Machine-learning estimates, not calculations

[ML-predicted r2SCAN+rVV10] cubic ZrIr3(100) deposited on monoclinic ZnAs2(100) (remark: this method failed a lab check: work of separation): separation work = 2.89 J m-2
[ML-predicted r2SCAN+rVV10] rhombohedral BaGeF6(10-10) deposited on cubic BaF2(111): separation work = 0.36 J m-2
[ML-predicted r2SCAN+rVV10] P63/mmc MoTe2(0001) on I-42d MgGeAs2(001): separation work = 0.24 J m-2
[ML-predicted r2SCAN+rVV10] orthorhombic KAs(001) deposited on tetragonal Ca4As2O(001): separation work = 0.55 J m-2